Estimated by a model fitted to DFT

{"compound": "tetragonal WB(001) on top of trigonal BaMg2P2(10-11)", "method": "ML-predicted r2SCAN+rVV10", "remark": "this method failed a lab check: work of separation", "work of separation [J/m²]": 1}
{"compound": "P-3m1 CaMg2N2(10-11) on I4/mcm KN3(112)", "method": "ML-predicted r2SCAN+rVV10", "work of separation [J/m²]": 0.5}
{"compound": "fcc Au(100) on top of β-K2SO4(001)", "method": "ML-predicted r2SCAN+rVV10", "remark": "this method failed a lab check: work of separation", "work of separation [J/m²]": 0.3}
{"compound": "NaCl-type HoS(100) on top of orthorhombic LaFeO3(100)", "method": "ML-predicted r2SCAN+rVV10", "remark": "this method failed a lab check: work of separation", "work of separation [J/m²]": 1.5}
{"compound": "orthorhombic Na2PtO2(001) on top of trirutile MgSb2O6(100)", "method": "ML-predicted r2SCAN+rVV10", "work of separation [J/m²]": 1.5}
{"compound": "L12 VRh3(100) on top of rhombohedral NaInS2(10-14)", "method": "ML-predicted r2SCAN+rVV10", "remark": "this method failed a lab check: work of separation", "work of separation [J/m²]": 2.2}
{"compound": "CsCl-type ThTe(111) on top of trigonal BaMg2Sb2(0001)", "method": "ML-predicted r2SCAN+rVV10", "remark": "this method failed a lab check: work of separation", "work of separation [J/m²]": 1.2}
{"compound": "tetragonal Sn(101) on top of monoclinic Ag2SiS3(10-1)", "method": "ML-predicted r2SCAN+rVV10", "remark": "this method failed a lab check: work of separation", "work of separation [J/m²]": 0.6}